Machine-learning estimates for real and hypothetical materials (not simulated directly)

When non-crystalline TaGeNaTiOx (Ta:Ge:Na:Ti = 54:30:14:2) is calculated with ML-r²SCAN+rVV10 (remark: a learned potential made the glass), the ρ is 6.08 g/cm3.
When non-crystalline niobium silicon titanium oxide (Si/(Nb+Si+Ti) = 0.16, Ti/(Nb+Si+Ti) = 0.04) is calculated with ML-r²SCAN+rVV10 (remark: a learned potential made the glass), the ρ is 3.83 g/cm3.
We ran ML-r²SCAN+rVV10 on non-crystalline Si–Sb–Te (59 at.% Si, 12 at.% Sb and 29 at.% Te) (remark: a learned potential made the glass) and found that its ρ is 4.08 g/cm3.
When non-crystalline W-Hf-O-N (cation ratio W:Hf = 83:17, N/(N+O) = 0.29) is calculated with ML-r²SCAN+rVV10 (remark: a learned potential made the glass), the ρ is 7.34 g/cm3.
We ran ML-r²SCAN on a-Fe–Co–B (84 at.% Fe, 7 at.% Co and 9 at.% B) (remark: a learned potential made the glass) and found that its ρ is 7.59 g/cm3.
When non-crystalline silicon zirconium boron oxide (Zr/(Si+Zr+B) = 0.16, B/(Si+Zr+B) = 0.05) is calculated with ML-r²SCAN+rVV10 (remark: a learned potential made the glass), the ρ is 2.61 g/cm3.
We ran ML-r²SCAN+rVV10 on non-crystalline LaAlSiOx (La:Al:Si = 37:33:30) (remark: a learned potential made the glass) and found that its ρ is 4.31 g/cm3.
We ran ML-r²SCAN+rVV10 on non-crystalline niobium phosphorus oxide (P/(Nb+P) = 0.28) (remark: a learned potential made the glass) and found that its ρ is 3.69 g/cm3.
When non-crystalline HfAlTiOx (Hf:Al:Ti = 62:32:6) is calculated with ML-r²SCAN+rVV10 (remark: a learned potential made the glass), the ρ is 7.58 g/cm3.
When non-crystalline Zn–Te–S (6 at.% Zn, 60 at.% Te and 34 at.% S) is calculated with ML-r²SCAN+rVV10 (remark: a learned potential made the glass), the ρ is 4.81 g/cm3.
We ran ML-r²SCAN+rVV10 on non-crystalline ZrSiHfAlOx (Zr:Si:Hf:Al = 40:27:26:7) (remark: a learned potential made the glass) and found that its ρ is 5.48 g/cm3.
When amorphous Ge21Ga20Te31Se28 is calculated with ML-r²SCAN+rVV10 (remark: a learned potential made the glass), the ρ is 5.06 g/cm3.
We ran ML-r²SCAN+rVV10 on non-crystalline InGeZnOx (In:Ge:Zn = 72:21:7) (remark: a learned potential made the glass) and found that its ρ is 6.34 g/cm3.
We ran ML-r²SCAN+rVV10 on non-crystalline PNbZrOx (P:Nb:Zr = 53:27:20) (remark: a learned potential made the glass) and found that its ρ is 3.53 g/cm3.
When a-Ti–Ga–B–C (50 at.% Ti, 12 at.% Ga, 31 at.% B and 7 at.% C) is calculated with ML-r²SCAN (remark: a learned potential made the glass), the ρ is 4.87 g/cm3.
When non-crystalline tantalum titanium oxide (Ti/(Ta+Ti) = 0.15) is calculated with ML-r²SCAN+rVV10 (remark: a learned potential made the glass), the ρ is 7.09 g/cm3.